Estimates, from a fitted model

Columns: ML-estimated band gap [eV]; ML-estimated Debye temperature [K]; ML-estimated fusion temperature [K]
In2CuS4, 1.1 252 1200
Ce2NCl2.7F0.3, 3.2 268 1488
Na2TeSiO6, 4.5 519 1402
KBe2H7Ru, 3.3 412 909
Ba3Ag2Ge2S8, 2.7 238 1331
TlSrAsS5, 2.2 209 918
ZrO0.35Se1.65, 1.2 235 1597
Dy4Se3S4, 1.6 242 1663
K3Eu3Si4S14, 1.7 227 1152
ZnSiAsP, 1.9 393 1488
Nb2Se0.98Te0.02O6, 3.0 370 1355
Ba2Rb3Pb6F19, 5.0 211 992
La3AsS5I2, 2.6 216 1380
Rb0.7Cs0.3I, 5.7 112 857
BaMg2OsF8, 3.3 332 1231
MgBrCl, 6.6 228 935